Estimated by a model fitted to DFT

We ran ML-predicted r2SCAN+rVV10 on orthorhombic Cr3C2(001) grown on rhombohedral NaLuS2(10-14) (remark: this method failed a lab check: work of separation) and found that its work of separation (WoS) is 1.6 J/m2.

We ran ML-predicted r2SCAN+rVV10 on a RuAl(110)/HfSi2(101) (C49 structure) stack (remark: this method has passed no lab check, and failed one on pairs that react) and found that its interfacial cleavage energy is 3.61 J/m2.

When P6/mmm LaCu2(0001) on R-3m SrSn2As2(0001) is calculated with ML-predicted r2SCAN+rVV10, the work of separation (WoS) is 1.59 J/m2.

We ran ML-predicted r2SCAN+rVV10 on cubic Rh(110) grown on cubic TiPtSn(110) (remark: this method failed a lab check: work of separation) and found that its work of separation (WoS) is 4.16 J/m2.

When a Zn(0001)/YB2(10−11) (aluminium diboride structure) stack is calculated with ML-predicted r2SCAN+rVV10 (remark: this method has passed no lab check, and failed one on pairs that react), the interfacial cleavage energy is 2.06 J/m2.

When a Ca(001)/TaSi2(0001) (C40 structure) stack is calculated with ML-predicted r2SCAN+rVV10 (remark: this method has passed no lab check, and failed one on pairs that react), the interfacial cleavage energy is 1.99 J/m2.

When hexagonal BaAg5(10-10) grown on hexagonal WC(10-10) is calculated with ML-predicted r2SCAN+rVV10, the work of separation (WoS) is 2.25 J/m2.

We ran ML-predicted r2SCAN+rVV10 on orthorhombic Ca2SiO4(110) grown on triclinic Te3SeO8(001) and found that its work of separation (WoS) is 0.68 J/m2.

When cubic NbN(100) grown on tetragonal FeNi(100) is calculated with ML-predicted r2SCAN+rVV10, the work of separation (WoS) is 2.51 J/m2.

We ran ML-predicted r2SCAN+rVV10 on cubic LaPt2(100) grown on orthorhombic AlInN2(100) [wurtzite (11-20)] (remark: this method failed a lab check: work of separation) and found that its work of separation (WoS) is 2.59 J/m2.

We ran ML-predicted r2SCAN+rVV10 on cubic PaIr3(100) grown on cubic Rh(100) and found that its work of separation (WoS) is 5.03 J/m2.

When orthorhombic Nb3B4(101) grown on rhombohedral PtTe(0001) is calculated with ML-predicted r2SCAN+rVV10, the work of separation (WoS) is 1.79 J/m2.

When tetragonal CsN3(101) grown on rhombohedral RbSmSe2(10-11) is calculated with ML-predicted r2SCAN+rVV10, the work of separation (WoS) is 0.53 J/m2.

When monoclinic MoO2(010) grown on orthorhombic GeS(100) is calculated with ML-predicted r2SCAN+rVV10 (remark: this method failed a lab check: work of separation), the work of separation (WoS) is 0.34 J/m2.

We ran ML-predicted r2SCAN+rVV10 on tetragonal NbBO4(110) grown on orthorhombic BaCl2(001) and found that its work of separation (WoS) is 0.35 J/m2.

When Fm-3m Pd(100) on Fm-3m PbSe(100) is calculated with ML-predicted r2SCAN+rVV10 (remark: this method failed a lab check: work of separation), the work of separation (WoS) is 2.06 J/m2.